Surrogate-model predictions for materials that may not exist (not calculations):

Calculations on tetragonal Pb12H9Br2NO2S (I-4m2) with ML-r2SCAN+rVV10 yield an energy separation between the two highest valence bands of 0.110 eV. Calculations on cubic potassium hafnium titanium antimonide K16HfTiSb8 (Fd-3m) with ML-r2SCAN+rVV10 yield an energy separation between the two highest valence bands of 0.000 eV. Calculations on monoclinic (NH4)2NaAlF6 (P21/c) with ML-DFT (r2SCAN) yield an energy separation between the two highest valence bands of 0.000 eV. Calculations on TlSb2F7 (P21/c) with ML-r2SCAN+rVV10 yield an energy separation between the two highest valence bands of 0.002 eV. With ML-DFT (r2SCAN), we obtain for HfZrSnGeO8 (Pc) an energy separation between the two highest valence bands of 0.024 eV. With ML-r2SCAN+rVV10, we obtain for monoclinic Rb2DyScTe2Se8 (Pc) an energy separation between the two highest valence bands of 0.105 eV. Calculations on La3InO6 (R3) with ML-DFT (r2SCAN) yield an energy separation between the two highest valence bands of 0.018 eV. Calculations on C13H8Cl3NO (P-1) with ML-r2SCAN+rVV10 yield an energy separation between the two highest valence bands of 0.050 eV. With ML-r2SCAN+rVV10, we obtain for triclinic C13H9FBr2O4 (P-1) an energy separation between the two highest valence bands of 0.034 eV. Calculations on monoclinic C2H5N4Br (P21) with ML-r2SCAN+rVV10 yield an energy separation between the two highest valence bands of 0.001 eV. Calculations on cubic Cs2CdGe(CN)6 (Fm-3m) with ML-DFT (r2SCAN) yield an energy separation between the two highest valence bands of 0.269 eV. With ML-r2SCAN+rVV10, we obtain for monoclinic Li4HBr3Cl2 (Cm) an energy separation between the two highest valence bands of 0.040 eV. Calculations on monoclinic C11H14Cl2O (P21) with ML-r2SCAN+rVV10 yield an energy separation between the two highest valence bands of 0.001 eV. Calculations on tetragonal sodium calcium chloride Na2CaCl4 (I4/mmm) with ML-r2SCAN+rVV10 yield an energy separation between the two highest valence bands of 0.012 eV. Calculations on Cs4Cu2BiP (Amm2) with ML-DFT (r2SCAN) yield an energy separation between the two highest valence bands of 0.418 eV. Calculations on orthorhombic barium cadmium bismuth antimonide Ba2CdBiSb (Cmc21) with ML-r2SCAN+rVV10 yield an energy separation between the two highest valence bands of 0.065 eV. Calculations on TiZnInHg2S7 (P21/m) with ML-DFT (r2SCAN) yield an energy separation between the two highest valence bands of 0.020 eV. With ML-r2SCAN+rVV10, we obtain for monoclinic strontium indium nitride Sr3In2N4 (P21/c) an energy separation between the two highest valence bands of 0.003 eV. With ML-DFT (r2SCAN), we obtain for triclinic Al8Si2Bi2O19 (P-1) an energy separation between the two highest valence bands of 0.046 eV. With ML-r2SCAN+rVV10, we obtain for orthorhombic CdCaMgAsP (Cmc21) an energy separation between the two highest valence bands of 0.028 eV. Calculations on monoclinic LuSb2O4H (C2/c) with ML-DFT (r2SCAN) yield an energy separation between the two highest valence bands of 0.311 eV. Calculations on rhombohedral (CH6N3)(BF4) (R3m) with ML-DFT (r2SCAN) yield an energy separation between the two highest valence bands of 0.014 eV. Calculations on triclinic C7H9NO6Cr (P-1) with ML-r2SCAN+rVV10 yield an energy separation between the two highest valence bands of 0.025 eV. Calculations on monoclinic silver platinum yttrium oxide AgPtYO4 (P2/c) with ML-DFT (r2SCAN) yield an energy separation between the two highest valence bands of 0.177 eV.